Output of a DFT surrogate for materials that may not exist (not simulated directly):

CaCuAs(10-12) surface (P6_3/mmc), from the bulk band edges by ML-HSE => E_vac − E_VBM 3.23 eV
NaAlSn5(011) surface (P1), from the bulk band edges by ML-r²SCAN => E_vac − E_VBM 4.19 eV
MoO2(001) surface (P2_12_12_1), from the bulk band edges by ML-r2SCAN+rVV10 => E_vac − E_VBM 5.95 eV
SnGe3O6 (R-3), (11-23) surface, from the bulk band edges by ML-r²SCAN => E_vac − E_VBM 5.67 eV
C38H20N4O2(101) surface (P-1), from the bulk band edges by ML-HSE => E_vac − E_VBM 5.91 eV
Sc2Ga5IrO12 (P-1), (101) surface, from the bulk band edges by ML-r²SCAN => E_vac − E_VBM 5.40 eV
AgGaCr2O8(11-2) surface (C2/m), from the bulk band edges by ML-r²SCAN => E_vac − E_VBM 7.32 eV
CuBS2 (C2/c), (11-1) surface, from the bulk band edges by ML-r2SCAN+rVV10 => E_vac − E_VBM 5.26 eV